{"formula": "Ca4 Nb2 O9", "sg": "P2₁/c, #14", "xc": "ML-DFT-r2SCAN", "equivalent Debye temperature for the first phonon frequency moment [K]": 644}